Learned estimates of DFT results for possibly hypothetical materials:

Q: What does ML-r2SCAN give for YPoMo4Si2 [R-3m, No. 166]?
A: The cohesive energy with spin-orbit coupling is 4.92 eV/atom.